Surrogate-model predictions

We ran surrogate r²SCAN+rVV10 on P42/mnm IrO2(100) on P63mc BeO(10-10) (remark: this method failed a lab check: work of separation) and found that its work of separation is 1.99 J/m².

We ran surrogate r²SCAN+rVV10 on TbMg(100) [Pm-3m] grown on nickel antimonide (10-10) [P63/mmc] and found that its work of separation is 2.77 J/m².

When P6/mmm YCu5(10-10) on Pm-3m Fe4N(110) is calculated with surrogate r²SCAN+rVV10, the work of separation is 2.88 J/m².

We ran surrogate r²SCAN+rVV10 on scandium antimonide (100) [Fm-3m] grown on ruthenium(10-11) [P63/mmc] and found that its work of separation is 2.99 J/m².